Estimates for ideal, clean interfaces

formula  functional  remark  result
rhombohedral LaAlO₃(112̄0)/tetragonal CuInS₂(110) stack  estimated r²SCAN+rVV10  -  work of interfacial separation 1.26 J/m2
Tl(0001) on HfO2(001) (baddeleyite structure)  estimated r²SCAN+rVV10  this method failed a lab check: a work of adhesion's change between two substrates  work of separation (WoS) 0.56 J/m2
monoclinic NbSb₂(001)/high-temperature hexagonal BaAl₂O₄(0001) stack  estimated r²SCAN+rVV10  this method failed a lab check: work of separation  work of interfacial separation 1.69 J/m2
C49 HfGe₂(010)/hexagonal CrSi₂(101̄0) stack  estimated r²SCAN+rVV10  this method failed a lab check: work of separation  work of interfacial separation 3.33 J/m2
orthorhombic Cu₃AsS₄(010)/cubic SrF₂(111) stack  estimated r²SCAN+rVV10  -  work of interfacial separation 0.28 J/m2
MgWO₄(010)–Ba(110) interface  estimated r²SCAN+rVV10  this method failed a lab check: a work of adhesion's change between two substrates  work of separation (WoS) 1.07 J/m2
cubic Ni₃Ge(100)/tetragonal Ta₄N₅(001) stack  estimated r²SCAN+rVV10  -  work of interfacial separation 3.6 J/m2
palmierite-type Ba₃P₂O₈(0001)/cubic K₂SiF₆(111) stack  estimated r²SCAN+rVV10  -  work of interfacial separation 0.69 J/m2
trigonal CuScS₂(112̄0)/tetragonal HgCdTe₂(112) [zincblende (110)] stack  estimated r²SCAN+rVV10  -  work of interfacial separation 0.57 J/m2
C49 HfGe₂(010)/tetragonal Cu₂ZnGeSe₄(101) stack  estimated r²SCAN+rVV10  this method failed a lab check: work of separation  work of interfacial separation 1.87 J/m2
orthorhombic YSi(001)/α-W(110) stack  estimated r²SCAN+rVV10  -  work of interfacial separation 3.08 J/m2
Pnnm CaBr2(110) on Immm Rb2PtS2(013)  estimated r²SCAN+rVV10  -  work of interfacial separation 0.65 J/m2
tetragonal Nb₅Se₄(110)/hexagonal NbN(101̄0) stack  estimated r²SCAN+rVV10  -  work of interfacial separation 1.13 J/m2
orthorhombic CaNb₂O₄(010)/trigonal GeO₂(101̄0) stack  estimated r²SCAN+rVV10  -  work of interfacial separation 2.2 J/m2
BaF₂(111)–CoAl(110) interface  estimated r²SCAN+rVV10  this method failed a lab check: a work of adhesion's change between two substrates  work of separation (WoS) 0.56 J/m2
R-3c Ga2O3(01-12) on P-1 HfZrO4(001) [baddeleyite (001)]  estimated r²SCAN+rVV10  -  work of interfacial separation 2.54 J/m2
CoAl(110) on YTaO4(010) (M′-fergusonite structure)  estimated r²SCAN+rVV10  this method failed a lab check: a work of adhesion's change between two substrates  work of separation (WoS) 0.83 J/m2
orthorhombic TiGe₂(111)/tetragonal ZrSiS(001) stack  estimated r²SCAN+rVV10  -  work of interfacial separation 0.49 J/m2
α-Tl(0001)/hexagonal close-packed Lu(101̄0) stack  estimated r²SCAN+rVV10  -  work of interfacial separation 2 J/m2
tetragonal AlInAs₂(001) [zincblende (100)]/cubic MgAl₂O₄(100) stack  estimated r²SCAN+rVV10  -  work of interfacial separation 1.32 J/m2
orthorhombic Hf₃AlN(021)/rhombohedral ScAlCO(101̄1) stack  estimated r²SCAN+rVV10  this method failed a lab check: work of separation  work of interfacial separation 2.85 J/m2
cubic ScPdSb(110)/monoclinic SrAl₄O₇(001) stack  estimated r²SCAN+rVV10  -  work of interfacial separation 2.08 J/m2
Cmcm Hf3AlN(010) on Fd-3m PrPt2(110)  estimated r²SCAN+rVV10  -  work of interfacial separation 4.23 J/m2
cubic CoSi(111)/rhombohedral MoB₂(101̄4) stack  estimated r²SCAN+rVV10  -  work of interfacial separation 3.81 J/m2